| compound | symmetry | theory | remark | result |
|---|---|---|---|---|
| Sb contact to N-terminated diamond(110) | - | ML-r2SCAN meta-GGA | - | interfacial energy σ 4.93 J/m^2 |
| B0.5Si0.32P0.18Ox glass | - | ML-r²SCAN with HSE06's shift | a learned potential made the glass; this method failed a lab check | estimated optical band gap E_g from the Tauc plot 7.85 eV |
| cubic TiN(100)/orthorhombic CaCl2(010) junction | - | ML-r²SCAN+rVV10 | this method failed a lab check | ideal work of separation 0.36 J/m^2 |
| Ge2 O3 | P-31m | ML-r2SCAN meta-GGA | - | clamped-ion permittivity ε_∞ computed with the r2SCAN functional 3.87 |
| Ga1 Mg1 Zn11 | C2/m | ML-r2SCAN meta-GGA | - | rigidity modulus 27.5 GPa |
| amorphous Au95Al5 oxynitride with 13% N | - | ML-r²SCAN+rVV10 | a learned potential made the glass | Young's modulus 54 GPa |
| Br3 Ge1 H5 S1 Se1 | P1 | ML-r²SCAN+rVV10 | - | E_form -0.30 eV/atom |
| Ga–Si–As–Se glass (14 at.% Ga, 10 at.% Si, 40 at.% As and 36 at.% Se) | - | an ML model of a learned potential | - | mass per unit volume 4.25 g cm⁻³ |